None of the values below was calculated or measured; each is a machine-learned estimate of what the named method would yield. Some random noise has been added.

With the surrogate HSE06 functional, the neutral binding energy (referenced to the two isolated neutral defects, positive if pairing is favoured) for one Sb atom in place of a host Mg atom adjacent to one vanadium atom in an interstitial position in MgO works out to about 3.6 eV.
Estimated pair binding energy (energy of the isolated neutral defects minus that of the neutral pair) for a pair of adjacent defects in orthorhombic Si2N2O comprising a single Sr atom replacing N and a vacant O site (surrogate HSE06): 3.05 eV.
Surrogate HSE06 | an extra Zn atom between lattice sites directly beside one Bi atom in place of a host S atom in zinc-blende ZnS | pair stabilization energy (energy saved by combining two neutral defects into a neutral complex) | 2.79 eV
Our surrogate HSE06 estimate of the binding energy for a single H interstitial immediately neighbouring one As atom in place of a host N atom in Si3N4 (P63/m) (remark: all defects neutral) is 0.82 eV.
We report the surrogate HSE06 pair dissociation energy (energy needed to split the neutral pair into isolated neutral defects) for Ta at an interstitial site directly beside Au occupying one Ge site in quartz-type GeO2 as about 6.7 eV.
Density functional theory with surrogate HSE06 puts the complex binding energy (sum of the two neutral formation energies minus that of the neutral pair) for cuprite Cu2O containing Bi at a site normally held by Cu and one Bi atom in place of a host Cu atom as nearest neighbours at about 1.71 eV.
Turning to the F interstitial as a nearest neighbour of Zr at an interstitial site in Ga2O3, the surrogate HSE06 complex binding energy (sum of the two neutral formation energies minus that of the neutral pair) amounts to about 4.7 eV.
Surrogate HSE06 predicts the pair dissociation energy (energy needed to split the neutral pair into isolated neutral defects) for the V_Zn defect and Ca substituting for Zn in adjacent positions in the ZnTe lattice to be 0.4 eV.
For a pair of adjacent defects in GaP comprising one W atom in an interstitial position and a single Te atom replacing P, we find the surrogate HSE06 pair stabilization energy (energy saved by combining two neutral defects into a neutral complex) to be -0.06 eV.
At the surrogate HSE06 level, the pairing energy (isolated neutral defects minus neutral pair, positive if bound) for the H-on-F substitution as a nearest neighbour of one Cl atom in an interstitial position in fluorite CaF2 is about 3.66 eV.
For the neutral-pair binding energy for WS2 (P63/mmc) with substitutional Fe on the W site sitting right next to As at a site normally held by W, the surrogate HSE06 value is 0.4 eV.
